Estimates for ideal, clean interfaces

## La(0001) [P6₃/mmc]/Ni₃Sn₄(001) [C2/m] interface
ML-predicted r2SCAN+rVV10 results
work of separation: 2.46 J/m²

## AgMg(110) deposited on O-terminated PdCoO₂(0001)
ML-predicted r2SCAN+rVV10 results
remark: this method has passed no lab check, and failed one on pairs that react
work of separation: 3.96 J/m²

## Ag₂F(10-10) [P-3m1]/HfSi₂(010) [Cmcm] interface
ML-predicted r2SCAN+rVV10 results
work of separation: 2.77 J/m²

## Ag(111) [Fm-3m]/WN(0001) [P-6m2] interface
ML-predicted r2SCAN+rVV10 results
work of separation: 3.64 J/m²

## Fm-3m Co(111) on I4/mmm Ba2ZrS4(101)
ML-predicted r2SCAN+rVV10 results
remark: this method failed a lab check: work of separation
work of separation: 1.12 J/m²

## Ni₂Si(001) [Pnma]/Pt₂Ge(11-21) [P-62m] interface
ML-predicted r2SCAN+rVV10 results
work of separation: 3.24 J/m²

## Cu(111) on OsO2(101) (rutile structure)
ML-predicted r2SCAN+rVV10 results
remark: this method has passed no lab check, and failed one on pairs that react
work of separation: 1.84 J/m²

## PdAs₂(100) [Pa-3]/SrF₂(110) [Fm-3m] interface
ML-predicted r2SCAN+rVV10 results
remark: this method failed a lab check: work of separation
work of separation: 0.38 J/m²

## Fd-3m LuRh2(100) on P-3m1 Sb2Te(0001)
ML-predicted r2SCAN+rVV10 results
work of separation: 2.51 J/m²

## TiRe(111) [Pm-3m]/HfZrO₄(001) [P-1] [baddeleyite (001)] interface
ML-predicted r2SCAN+rVV10 results
remark: this method failed a lab check: work of separation
work of separation: 2.58 J/m²

## Sr₂Sn(001) [Pnma]/TmOI(001) [P4/nmm] interface
ML-predicted r2SCAN+rVV10 results
work of separation: 0.54 J/m²

## Ti₅Si₃(0001) [P6₃/mcm]/Rb₂S₃(110) [Cmc2₁] interface
ML-predicted r2SCAN+rVV10 results
remark: this method failed a lab check: work of separation
work of separation: 2.75 J/m²